Estimated by a model fitted to DFT

GeO2, diffusing Cr interstitials carrying total charge +4, rutile by ML-predicted r2SCAN => long-range migration barrier 1.4 eV
silicon, Ag_Si-Be_i pair by surrogate HSE06 => binding energy at E_F = mid-gap 1.58 eV
GaSb (F-43m), 0 state of Ar_i, zinc-blende by surrogate r2SCAN => activation energy for migration 0.98 eV
hexagonal La2O3, Sr atom occupying a La site next to a F_i interstitial by ML-estimated HSE06 => binding energy (positive if they attract) (Sr_La(-1) + F_i(-1) → Sr_La–F_i(-2)) 0.14 eV
β-Si3N4, O_N-Li_i complex by ML-HSE06 => pair binding energy at total charge 0 1.51 eV
4H-SiC, Cl interstitial next to an extra, interstitial Cu atom by ML-HSE06 (remark: shallow levels aren't counted) => 0/-2 level relative to the VBM 3.09 eV
MgO (Fm-3m), nearest-neighbour pair of an empty Mg lattice site and Zr substituting for Mg by ML-predicted HSE06 => pair binding energy for a Fermi level at the valence band's top 0.29 eV
baddeleyite-type HfO2, first-neighbour pair formed by Se at a site normally held by O and one Na atom in place of a host Hf atom by ML-estimated HSE06 => binding energy (positive if they attract) (Na_Hf(-1) + Se_O(+2) → Na_Hf–Se_O(+1)) 3.89 eV
cubic InP (F-43m), Fe on the In site next to a K atom at an interstitial site by ML-predicted HSE06 (remark: shallow levels aren't counted) => transition level for +1/0 relative to the VBM 0.34 eV
β-Ga2O3, substitutional F on the O site with the F_i defect as its nearest neighbour by ML-predicted HSE06 (remark: shallow levels aren't counted) => +1/0 level relative to the VBM 0.51 eV
Ge (Fd-3m), Si migration by the interstitial mechanism, diamond-cubic, charge +2 by ML-predicted r2SCAN => migration barrier 1.04 eV
α-Al2O3, V_O defect and Sn on the Al sublattice on neighbouring sites by ML-predicted HSE06 (remark: shallow levels aren't counted) => position of the +1/0 level above the VBM 5.61 eV